Nb3TeI4Cl3 (P3m1) / ML-r2SCAN+rVV10 / effective mass of electrons: 2.47 m_0
Ba2BiAlTe5 (barium bismuth aluminum telluride) (P21/c) / ML-r2SCAN+rVV10 / effective mass of electrons: 0.60 m_0
CuAl3O6 (copper aluminum oxide) (Cm) / ML-r2SCAN meta-GGA / effective mass of electrons: 4.5 m_0
TiTaN3 (titanium tantalum nitride) (P21/m) / ML-r2SCAN meta-GGA / effective mass of electrons: 0.73 m_0
Ca3MnCl8 (calcium manganese chloride) (R-3m) / ML-r2SCAN+U+rVV10 / effective mass of electrons: 1.71 m_0
AcCoF6 (actinium cobalt fluoride) (P-1) / ML-r2SCAN+U / effective mass of electrons: 35 m_0
SrCaLaBiO6 (P21) / ML-r2SCAN+rVV10 / effective mass of electrons: 0.87 m_0
La8Zn7O19 (lanthanum zinc oxide) (C2/c) / ML-r2SCAN meta-GGA / effective mass of electrons: 0.59 m_0